ML estimates for materials that may not exist (not calculations).

With ML-r²SCAN+rVV10, we obtain for the NiTe₂/ML BiOI junction a unrelaxed work of separation of 0.24 J/m². Calculations on the Ti₂CCl₂/ML WSe₂ junction with ML-r²SCAN+rVV10 yield a unrelaxed work of separation of 0.29 J/m². Calculations on monolayer WS2 on Zr(10-10) with ML-r²SCAN+rVV10 yield a unrelaxed work of separation of 2.11 J/m². Calculations on the Pb(111)/ML PdSe₂ junction with ML-r²SCAN+rVV10 yield a unrelaxed work of separation of 0.48 J/m². With ML-r²SCAN+rVV10, we obtain for monolayer SnO on Au(110) a unrelaxed work of separation of 1.25 J/m². Calculations on the Nb(100)/ML ZrS₃ junction with ML-r²SCAN+rVV10 yield a unrelaxed work of separation of 6.47 J/m². With ML-r²SCAN+rVV10, we obtain for monolayer PtTe2 on In(101) a unrelaxed work of separation of 0.57 J/m². Calculations on the PdBi₂/ML MoSSe (Se side down) junction with ML-r²SCAN+rVV10 yield a unrelaxed work of separation of 0.35 J/m². Calculations on the PdTe₂/ML α-In₂Se₃ (tetrahedral In down) junction with ML-r²SCAN+rVV10 yield a unrelaxed work of separation of 0.28 J/m². Calculations on the Cu(110)/ML ZrSe₃ junction with ML-r²SCAN+rVV10 yield a unrelaxed work of separation of 1.60 J/m². With ML-r²SCAN+rVV10, we obtain for the TaN(100)/ML MoSSe (S side down) junction a unrelaxed work of separation of 1.75 J/m². Calculations on the Cd(0001)/ML ZrS₂ junction with ML-r²SCAN+rVV10 yield a unrelaxed work of separation of 0.59 J/m².